Estimated by a model fitted to DFT

HfO2 [Pca21], vacancy-assisted As on Hf sites (with V_Hf) in charge state -3, polar orthorhombic
functional: estimated HSE06
migration barrier: 3.12 eV